Output of a DFT surrogate:

ML-r2SCAN gives an IrGa/CdSe(10-10) Schottky junction an interface energy of 0.73 J/m².